Estimates, from a fitted model

For each compound: ML-estimated formation energy [eV atom⁻¹]; ML-estimated room-temperature thermal conductivity [W/m·K]
RbPbBr0.2Cl2.8 | -1.62 0.362
Sn0.9966S0.25O0.75 | -1.21 2.82
TiB12 | -0.23 48.1
trisilver phosphide | 0.03 26.3
Ag2TeI6 | -0.20 0.382
GdS0.19Se0.81I | -1.90 0.98
As6DyNi4Sc2 | -0.85 7.6
Rb(NaO)2 | -1.34 2.40